crystal; symmetry; functional; result
cubic Al3Co4SnMo6Ir2; F-43m; ML-r2SCAN; permittivity at 633 nm (ε1) 12.9
monoclinic K5EuMg2Ta3P7; P2/m; ML-r2SCAN+rVV10; mean phonon frequency 185 cm-1